Q: What does ML-HSE06 give for CaY2Ag2Sb2Te2 in P1?
A: The predicted band gap is 0.65 eV.

Task: estimate the ML-r²SCAN result for a pair of Hf_Pd and Pd_Hf antisite defects in Hf-Zr-Pd compound Hf₂ZrPd₁₅ in Pnma, no. 62 (charge: 0).
Answer: energy to exchange two nearby atoms 1.39 eV

Q: What does ML-r2SCAN+rVV10 give for the Nb (100)/monolayer PtTe₂ junction?
A: The unrelaxed work of separation is 3.28 J/m².

Q: What does ML-r2SCAN+rVV10 give for monolayer ZrS2 on CoSi2(110)?
A: The unrelaxed work of separation is 0.78 J/m².